# Predictions of a model fitted to DFT (not calculations)

Within ML-r2SCAN with HSE06 band edges, Li on Sr's site in SrHfN2 (R-3m) (in the growth that favours it most) (remark: further charges may be stable) is found to have a formation energy with Fermi level in mid gap of 0.92 eV.
Within ML-r2SCAN with HSE06 band edges, the Cl_Se defect in cubic magnesium selenide (Fm-3m) (optimal growth conditions for forming the defect) (remark: further charges may be stable) is found to have a formation energy with Fermi level in mid gap of -0.58 eV.
Li on Mg's site in Cu2MgGeTe2Se2 (C2) (in the growth that favours it most) was studied in ML-r2SCAN+rVV10 with HSE06 band edges (remark: further charges may be stable), where its formation energy with Fermi level in mid gap equals 0.03 eV.
The V_Nd defect in trigonal NdLuF6 (P321) (optimal growth conditions for forming the defect) was studied in ML-r2SCAN with HSE06 band edges (remark: further charges may be stable), where its formation energy with Fermi level in mid gap equals -0.81 eV.